crystal, symmetry, functional, formation energy per atom [eV per atom]
tetragonal CaHfN2, "I41/amd, #141", ML-r2SCAN, -1.76